{"compound": "Ba3SiGe2O9", "space_group": "P-3m1", "method": "ML-HSE", "high-frequency dielectric constant": 4.22}
{"compound": "HfZnF6", "space_group": "Fm-3m, #225", "method": "ML-r²SCAN", "electronic contribution to the dielectric constant from r2SCAN": 2.08}
{"compound": "Ta2SnO6", "space_group": "C2/c, #15", "method": "ML-r²SCAN", "electronic contribution to the dielectric constant from r2SCAN": 5.58}
{"compound": "SnLu2CaO6", "space_group": "R3, #146", "method": "ML-r²SCAN", "high-frequency dielectric constant": 3.82}
{"compound": "AcGeBO5", "space_group": "P31", "method": "ML-r²SCAN", "high-frequency dielectric constant": 3.35}
{"compound": "Mn4Cu3MgO12", "space_group": "Im-3, #204", "method": "ML-HSE", "high-frequency dielectric constant": 8.1}
{"compound": "KSeF5", "space_group": "Pnma, #62", "method": "ML-r²SCAN", "electronic contribution to the dielectric constant from r2SCAN": 2.10}
{"compound": "Pb9Pt2Mg6Ba8Se21", "space_group": "R-3m, #166", "method": "ML-r2SCAN and r2SCAN+rVV10", "high-frequency dielectric constant": 8.9}
{"compound": "Cs3Te2WO12", "space_group": "P21/c, #14", "method": "ML-r²SCAN", "high-frequency dielectric constant": 3.74}
{"compound": "Ga4Na3RbS2O6", "space_group": "P2/m, #10", "method": "ML-r²SCAN", "high-frequency dielectric constant": 3.19}
{"compound": "C7H11NO4", "space_group": "P21, #4", "method": "ML-r2SCAN and r2SCAN+rVV10", "high-frequency dielectric constant": 2.51}
{"compound": "CuZnSr2Si4O12", "space_group": "C2, #5", "method": "ML-HSE", "high-frequency dielectric constant": 2.86}
{"compound": "AcV6F12", "space_group": "P-1, #2", "method": "ML-HSE", "high-frequency dielectric constant": 3.54}
{"compound": "BeMg3Se4", "space_group": "P-43m, #215", "method": "ML-r²SCAN", "electronic contribution to the dielectric constant from r2SCAN": 4.54}
{"compound": "Ca4ZnSe5", "space_group": "P321, #150", "method": "ML-HSE", "high-frequency dielectric constant": 5.35}
{"compound": "BeSr4Te5", "space_group": "I4/mmm", "method": "ML-HSE", "high-frequency dielectric constant": 5.66}